## junction between GaAsP (P content 81.25%) and Al0.5625Ga0.4375As0.375Sb0.625 on a (001) GaAs substrate
ML-HSE06 with spin–orbit coupling results
remark: this method failed a lab check
hole barrier from the first layer into the second: -0.77 eV

## junction between InAsP (P content 93.75%) and In0.1875Al0.25Ga0.5625As0.25Sb0.75 on a (001) GaSb substrate
ML-HSE06 with spin–orbit coupling results
remark: this method failed a lab check
hole barrier from the first layer into the second: -0.60 eV

## junction between SiGe (Ge content 6.25%) and GaPSb (Sb content 31.25%) on a (110) GaAs substrate
ML-HSE06 with spin–orbit coupling results
remark: this method failed a lab check
hole barrier from the first layer into the second: -0.15 eV

## junction between AlGaP (Al content 68.75%) and GaPSb (Sb content 31.25%) on a (001) GaAs substrate
ML-HSE06 with spin–orbit coupling results
remark: this method failed a lab check
hole barrier from the first layer into the second: -0.89 eV

## Zn0.0625Cd0.0625Mg0.875S/Al0.5625Ga0.4375P0.8125Sb0.1875 on GaAs(110)
ML-HSE06 with spin–orbit coupling results
remark: this method failed a lab check
hole barrier from the first layer into the second: -2.25 eV

## junction between GaAsP (P content 6.25%) and Al0.3125Ga0.6875As0.3125P0.6875 on a (001) AlAs substrate
ML-HSE06 with spin–orbit coupling results
remark: this method failed a lab check
hole barrier from the first layer into the second: 0.35 eV

## junction between GaPSb (Sb content 62.5%) and MgSTe (Te content 43.75%) on a (110) Ge substrate
ML-HSE06 with spin–orbit coupling results
remark: this method failed a lab check
hole barrier from the first layer into the second: 1.45 eV

## junction between InAlAs (In content 50%) and InP on a (001) GaSb substrate
ML-HSE06 with spin–orbit coupling results
remark: this method failed a lab check
hole barrier from the first layer into the second: 0.13 eV

## junction between Si0.25Ge0.71875Sn0.03125 and CdS on a (001) Si0.875Ge0.125 substrate
ML-HSE06 with spin–orbit coupling results
remark: this method failed a lab check
hole barrier from the first layer into the second: 1.73 eV

## junction between In0.0625Ga0.9375P0.9375Sb0.0625 and InGaP (In content 43.75%) on a (001) GaAs substrate
ML-HSE06 with spin–orbit coupling results
remark: this method failed a lab check
hole barrier from the first layer into the second: 0.28 eV

## In0.5625Al0.4375As/Al0.8125Ga0.1875Sb on GaSb(001)
ML-HSE06 with spin–orbit coupling results
remark: this method failed a lab check
hole barrier from the first layer into the second: -0.38 eV

## junction between InAsSb (Sb content 6.25%) and InAlAs (In content 75%) on a (001) In0.75Al0.25As substrate
ML-HSE06 with spin–orbit coupling results
remark: this method failed a lab check
hole barrier from the first layer into the second: 0.29 eV